README: all listed values are machine-learned estimates of what the stated method would give and should not be cited as calculations or measurements. Some random noise has been added.

In surrogate HSE06, the pair binding energy associated with a pair of adjacent defects in GaSb (F-43m) comprising an interstitial Fe atom and the La-on-Ga substitution (remark: all defects neutral) is about 1.91 eV.
Entry for one N atom in an interstitial position immediately neighbouring the S_i defect in ZnS: surrogate HSE06 complex binding energy (sum of the two neutral formation energies minus that of the neutral pair) = 1.8 eV.
Estimated interfacial work of separation for Co(0001) bonded to La2O3(0001) (A-type sesquioxide structure) with C at a coverage of 1/4 ML in between (remark: this method failed a lab check: a work of adhesion's change between two substrates) (surrogate r2SCAN+rVV10): 1.1 J/m².
For a system consisting of the Mo_i defect in the interfacial region of Yb3Ge5 (AlB2 type with ordered vacancies)/Si(111) (remark: an idealized interface), the surrogate r2SCAN segregation energy is -1.1 eV.
Surrogate r2SCAN predicts the interface segregation energy (referenced to the dopant inside the semiconductor, negative if the best interface site attracts it) for interstitial Sc at the buried interface of amorphous Ga2O3-covered Si(001) (remark: an idealized interface; a learned potential made the glass) to be -3.6 eV.
Surrogate HSE06 defect binding energy (pair and separate parts all uncharged, positive means bound) for substitutional H on the Te site with a vacancy on the Zn sublattice as its nearest neighbour in zinc-blende ZnTe: about 1.29 eV.
According to surrogate r2SCAN+rVV10, the relaxed separation work for the Bi(0001)/molybdenum disilicide-type MoSi2(110) interface after the addition of B at 8.1 atoms per nm² (remark: this method has passed no lab check, and failed one on pairs that react) equals 0.9 J/m2.
